Machine-learning estimates, not calculations

ML-predicted HSE06 predicts that the P-Ni pair (P_O–Ni_Si) in hafnon (hafnium silicate) has a pair binding energy (Ni_Si³⁻ + P_O¹⁻ -> (Ni_Si-P_O)⁴⁻, energy cost of separating the pair) of -0.51 eV.
ML-predicted HSE06 gives a complex of Sr on the B site and Zn on the B site in c-BN a pair binding energy (Sr_B¹⁺ + Zn_B¹⁺ -> (Sr_B-Zn_B)²⁺, energy cost of separating the pair) of 0.91 eV.
surrogate HSE06 predicts that a pair made of an interstitial vanadium atom and F replacing O in monoclinic zirconia (space group No. 14) has a pair binding energy (F_O¹⁺ + vanadiumᵢ¹⁺ -> (F_O-vanadiumᵢ)²⁺, energy cost of separating the pair) of -0.16 eV.
surrogate HSE06 predicts that the Sn-B pair (Sn_Al–B_Al) in aluminum nitride has a pair binding energy (B_Al⁰ + Sn_Al¹⁺ -> (B_Al-Sn_Al)¹⁺, energy cost of separating the pair) of 0.21 eV.
ML-estimated HSE06 gives the vacancy-Ca pair (V_O–Ca_In) in c-indium oxide a pair binding energy (Ca_In¹⁻ + V_O²⁺ -> (Ca_In-V_O)¹⁺, energy cost of separating the pair) of 1.02 eV.
estimated HSE06 gives the K-Be pair (K_Si–Be_Si) in quartz (silica) (space group No. 154) a pair binding energy (E_F at the VBM, energy cost of separating the pair) of 3.4 eV.
ML-estimated HSE06 gives the Se-N pair (Se_O–N_O) in monoclinic gallium oxide a pair binding energy (N_O¹⁺ + Se_O²⁺ -> (N_O-Se_O)³⁺, energy cost of separating the pair) of 0.79 eV.
ML-predicted HSE06 predicts that the K-Ta pair (Kᵢ–Ta_Mo) in 2H-molybdenum disulfide (space group No. 194) has a pair binding energy (Ta_Mo¹⁻ + Kᵢ¹⁺ -> (Ta_Mo-Kᵢ)⁰, energy cost of separating the pair) of 0.39 eV.
surrogate HSE06 predicts that the Li-vacancy pair (Liᵢ–V_Ga) in gallium nitride has a pair binding energy (E_F at the CBM, energy cost of separating the pair) of 3.37 eV.
ML-predicted HSE06 predicts that the Si-Se pair (Si_Zn–Se_O) in zinc oxide has a pair binding energy (E_F at the VBM, energy cost of separating the pair) of -0.7 eV.
surrogate HSE06 predicts that a pair made of an interstitial vanadium atom and B replacing Hf in baddeleyite-type hafnium oxide has a pair binding energy (B_Hf¹⁻ + vanadiumᵢ¹⁻ -> (B_Hf-vanadiumᵢ)²⁻, energy cost of separating the pair) of 1.89 eV.
estimated HSE06 gives the Li-Cr pair (Liᵢ–Cr_Si) in silicon a pair binding energy (Cr_Si⁰ + Liᵢ¹⁺ -> (Cr_Si-Liᵢ)¹⁺, energy cost of separating the pair) of 0.34 eV.
ML-HSE06 predicts that the Re-Ga pair (Re_Al–Ga_Al) in sapphire (alumina) has a pair binding energy (Ga_Al⁰ + Re_Al²⁺ -> (Ga_Al-Re_Al)²⁺, energy cost of separating the pair) of 0.02 eV.
ML-predicted HSE06 gives the Cu-C pair (Cu_Sn–C_O) in rutile tin dioxide (space group No. 136) a pair binding energy (C_O⁴⁺ + Cu_Sn²⁻ -> (C_O-Cu_Sn)²⁺, energy cost of separating the pair) of 5.78 eV.
ML-predicted HSE06 gives the Ti-B pair (Ti_W–B_W) in tungstenite (tungsten disulfide) (space group No. 194) a pair binding energy (B_W¹⁻ + Ti_W²⁻ -> (B_W-Ti_W)³⁻, energy cost of separating the pair) of -0.66 eV.
ML-predicted HSE06 predicts that Li on Zn's site next to interstitial Be in ZnTe (space group F-43m) has a pair binding energy (E_F at the VBM, energy cost of separating the pair) of 1.02 eV.
ML-HSE06 gives the H-Ga pair (Hᵢ–Ga_Be) in wurtzite beryllium oxide a pair binding energy (Ga_Be³⁻ + Hᵢ¹⁻ -> (Ga_Be-Hᵢ)⁴⁻, energy cost of separating the pair) of -0.78 eV.
ML-estimated HSE06 predicts that Al on Zn's site next to Ta on Ga's site in InGaZnO4 (space group P2/m) (an ordered alloy) has a pair binding energy (Al_Zn¹⁺ + Ta_Ga²⁺ -> (Al_Zn-Ta_Ga)³⁺, energy cost of separating the pair) of -0.54 eV.
estimated HSE06 predicts that the W-K pair (W_La–K_La) in hexagonal lanthanum oxide has a pair binding energy (neutral defects, energy cost of separating the pair) of 5.88 eV.
ML-predicted HSE06 gives the Mg-Bi pair (Mg_Si–Bi_C) in 4H-silicon carbide (space group No. 186) a pair binding energy (Bi_C¹⁺ + Mg_Si¹⁻ -> (Bi_C-Mg_Si)⁰, energy cost of separating the pair) of 2.1 eV.
estimated HSE06 gives In on Ga's site next to interstitial Na in zinc-blende GaAs (space group F-43m) a pair binding energy (neutral defects, energy cost of separating the pair) of 0.04 eV.
estimated HSE06 predicts that the Sn-Bi pair (Sn_Ge–Bi_Ge) in zinc-blende Si₀.₅Ge₀.₅ (space group No. 216) (ordered alloy) has a pair binding energy (neutral defects, energy cost of separating the pair) of -0.03 eV.
estimated HSE06 gives the Cl-Bi pair (Clᵢ–Bi_Ge) in germanium a pair binding energy (Bi_Ge¹⁺ + Clᵢ¹⁺ -> (Bi_Ge-Clᵢ)²⁺, energy cost of separating the pair) of -0.25 eV.
estimated HSE06 gives the N-N pair (Nᵢ–N_C) in diamond (carbon) a pair binding energy (neutral defects, energy cost of separating the pair) of 4.24 eV.
estimated HSE06 gives La on Zr's site next to Sc on Hf's site in HfZrO4 (space group Pc) (an ordered alloy) a pair binding energy (La_Zr⁰ + Sc_Hf⁰ -> (La_Zr-Sc_Hf)⁰, energy cost of separating the pair) of 0.98 eV.
surrogate HSE06 predicts that the C-Be pair (C_O–Be_Si) in sinoite (disilicon dinitride oxide) has a pair binding energy (E_F at the CBM, energy cost of separating the pair) of -2.82 eV.
ML-HSE06 predicts that Ag on W's site next to N on Se's site in 2H-WSe2 (space group P63/mmc) has a pair binding energy (Ag_W⁰ + N_Se⁰ -> (Ag_W-N_Se)⁰, energy cost of separating the pair) of 0.5 eV.
estimated HSE06 gives the H-Te pair (Hᵢ–Te_N) in β-silicon nitride (space group No. 176) a pair binding energy (Te_N¹⁺ + Hᵢ¹⁻ -> (Te_N-Hᵢ)⁰, energy cost of separating the pair) of 1.4 eV.
estimated HSE06 predicts that the Sb-P pair (Sb_In–P_In) in indium phosphide has a pair binding energy (P_In²⁺ + Sb_In¹⁺ -> (P_In-Sb_In)³⁺, energy cost of separating the pair) of -0.41 eV.